compound, symmetry, system, theory, remark, result
InSnSiSb, P4/nmm, -, ML-r2SCAN+rVV10, -, states at Fermi level 0.28 per eV per atom
Cs2BrF, P4/nmm, -, ML-HSE06 hybrid DFT, -, estimated least direct gap 5.8 eV
amorphous Ta54Ti18Mo14Te14 oxide, -, -, ML-r2SCAN+rVV10, a learned potential made the glass, mean bond length 1.94 Å
K2CdAsH, P2_1/m, -, ML-r2SCAN+rVV10, -, hole mass (along c) 5 m_e
Na2W3O9, Pmm2, -, ML-r2SCAN meta-GGA, -, interband ε2 (5 eV) 3.2
LaSb(PO4)2(SO4), Cc, -, ML-r2SCAN + SOC, -, conduction spin splitting 0 meV
C19H24N4Se2, P-1, -, ML-r2SCAN+rVV10, -, elastic constant (C44) 6 GPa
Au2MgRh4Ge3, P-4m2, -, ML-r2SCAN meta-GGA, -, reflectance (650 nm) 55 %
BaPb2Se3, Immm, -, ML-r2SCAN+rVV10, -, distance to the next valence band 0.38 eV
C18H24CuAl6O6, P-1, -, ML-r2SCAN+rVV10 shifted to the HSE06 gap, -, birefringence at 589 nm 0.16
Pa10Sn3HO16, P2, -, ML-r2SCAN meta-GGA, -, sunlight absorbed by an opaque piece 64 %
La24Au16Zn9, R3m, neutral Au vacancy (VAu), ML-r2SCAN meta-GGA, -, change of the net moment by a vacancy 0.00 μB
Ca8Mg2Sc, C2/m, -, ML-r2SCAN meta-GGA, -, interband ε2 (0.5 eV) 86
GaVO4, C2/m, -, ML-r2SCAN meta-GGA, -, net moment 0.00 μB/atom
Ti6SiTe2, P-62m, -, ML-r2SCAN meta-GGA, -, elastic constant (C11) 197 GPa
LaPt3Co, P4mm, -, ML-r2SCAN meta-GGA, -, resistivity times mean free path 17 ×10⁻¹⁶ Ω m²